Machine-learning estimates, not calculations

TiAlN2(110) (P4/mmm) [rock salt (100)] deposited on CsF(100) (Fm-3m) by ML-r²SCAN+rVV10 (remark: this method failed a lab check: work of separation) -> separation work 0.9 J/m²
Pd3Sn(111) (Pm-3m) deposited on YSi2(103) (I41/amd) by ML-r²SCAN+rVV10 -> separation work 2.5 J/m²
Rh(100) (Fm-3m) deposited on CoO(100) (Fm-3m) by ML-r²SCAN+rVV10 (remark: this method failed a lab check: work of separation) -> separation work 1.8 J/m²
Zr3GeO8(001) (I-42m) deposited on CsPbCl3(100) (Pm-3m) by ML-r²SCAN+rVV10 -> separation work 0.4 J/m²